amorphous Si76H24 at 1.536 g/cm³ was studied in ML-r2SCAN+rVV10 (remark: a learned potential made the glass), where its formation energy E_f equals 0.3 eV/atom. Within ML-r2SCAN+rVV10, non-crystalline Ge26As17Se43S14 (remark: a learned potential made the glass) is found to have a formation energy E_f of -0.1 eV/atom. Within ML-r2SCAN+rVV10, non-crystalline 45.7Ga2O3·44.8Ta2O5·9.5GeO2 (remark: a learned potential made the glass) is found to have a formation energy E_f of -2.5 eV/atom. Within ML-r2SCAN+rVV10, non-crystalline Ge13Sb45Se42 (remark: a learned potential made the glass) is found to have a formation energy E_f of -0.1 eV/atom. Within ML-r2SCAN, a-Fe73Hf27 (remark: a learned potential made the glass) is found to have a formation energy E_f of 0.0 eV/atom. Within ML-r2SCAN+rVV10, non-crystalline 76.8ZnO·13Ga2O3·10.2GeO2 (remark: a learned potential made the glass) is found to have a formation energy E_f of -1.7 eV/atom. Within ML-r2SCAN, amorphous Cr88Mo12 (remark: a learned potential made the glass) is found to have a formation energy E_f of 0.5 eV/atom. a-Ta71P29 was studied in ML-r2SCAN (remark: a learned potential made the glass), where its formation energy E_f equals -0.4 eV/atom. Within ML-r2SCAN+rVV10, non-crystalline 77.3SiO2·17.2Ta2O5·5.5Al2O3 (remark: a learned potential made the glass) is found to have a formation energy E_f of -3.0 eV/atom. Within ML-r2SCAN, amorphous Cu66Y13Si16Al5 (remark: a learned potential made the glass) is found to have a formation energy E_f of -0.2 eV/atom. non-crystalline 30.2Ta2O5·56.1GeO2·13.7Al2O3 was studied in ML-r2SCAN+rVV10 (remark: a learned potential made the glass), where its formation energy E_f equals -2.6 eV/atom. Within ML-r2SCAN+rVV10, amorphous Si57Zn43 oxide (remark: a learned potential made the glass) is found to have a formation energy E_f of -2.5 eV/atom. amorphous B50Ti20Zr20Sr10 oxide was studied in ML-r2SCAN+rVV10 (remark: a learned potential made the glass), where its formation energy E_f equals -3.0 eV/atom. Within ML-r2SCAN+rVV10, non-crystalline 54.1Al2O3·29.4Nb2O5·16.5PbO (remark: a learned potential made the glass) is found to have a formation energy E_f of -3.0 eV/atom. Within ML-r2SCAN+rVV10, amorphous Sr90Zr6Fe4 oxide (remark: a learned potential made the glass) is found to have a formation energy E_f of -3.0 eV/atom. a-Fe72La5B23 was studied in ML-r2SCAN (remark: a learned potential made the glass), where its formation energy E_f equals 0.0 eV/atom.